Surrogate-model predictions for materials that may not exist:

BeGeN<sub>2</sub> (space group Cmc2<sub>1</sub>, no. 36) was studied in ML-r2SCAN+rVV10, where its shear modulus equals 151 GPa.
Within ML-r2SCAN, LaMg<sub>4</sub>Ga<sub>3</sub> (space group P4/mmm, no. 123) is found to have a plasma frequency of 4.07 eV.
Within ML-r2SCAN+rVV10, the TaB(111)/Nb(110) interface (remark: this method failed a lab check) is found to have a work of separation of 4.82 J/m².
Within ML-r2SCAN+D4, AgNi<sub>2</sub>S<sub>3</sub> (space group P-3m1, no. 164) is found to have a bulk modulus of 76 GPa.
Within an ML model of the study of adsorption in HSE06+D4 (starting from r2SCAN's structures), a (110)-oriented BaS surface (space group F-43m, no. 216) is found to have an adsorption energy of S by HSE06+D4 of 0.05 eV.
Within ML-r2SCAN+rVV10 with HSE06 band edges, tetragonal ZrO<sub>2</sub>(100) on an InPO<sub>4</sub>(010) substrate is found to have a valence offset (film less substrate) of 1.22 eV.
amorphous Zr42Si28Hf25Ge5 oxide was studied in ML-r2SCAN+rVV10 (remark: a learned potential made the glass), where its formation energy equals -3.36 eV/atom.
Within ML-r2SCAN, melt-quenched amorphous cobalt-manganese-boron (61 at.% Co, 7 at.% Mn and 32 at.% B) (remark: a learned potential made the glass; the modulus is about 15% above a fully relaxed glass's) is found to have a Young's modulus of 207 GPa.
Within ML-r2SCAN, amorphous Si59La33Ti8 oxide (remark: a learned potential made the glass) is found to have a formation energy of -3.22 eV/atom.
Within ML-r2SCAN+rVV10 with HSE06 band edges, a Li atom occupying a Zn lattice site (Li<sub>Zn</sub>) in ordered Cd<sub>0.5</sub>Zn<sub>0.5</sub>Te (space group P3m1, no. 156) (remark: further charges may be stable) is found to have a transition level above valence band (0/-1) of 0.07 eV.
Within ML-r2SCAN, TcPd<sub>5</sub> (space group I4/mmm, no. 139) (remark: without LO-TO splitting) is found to have a highest zone-center phonon of 225 cm⁻¹.
Within ML-r2SCAN, the (021) surface of ZrPtS4 (space group P21212) is found to have an ionization energy of 6.05 eV.